{"formula": "VMoB₂", "sg": "Amm2", "xc": "ML-r²SCAN", "room-temperature resistivity [micro-ohm cm]": 12.8}